Estimates for ideal, clean interfaces

## Fm-3m VN(100) on I4/mmm TiAl3(112)
ML-r2SCAN+rVV10 results
W_sep: 1.92 J m⁻²

## P6_3/mmc osmium (10-11)/Pm-3m ScPd3 (100)
ML-r2SCAN+rVV10 results
W_sep: 4.55 J m⁻²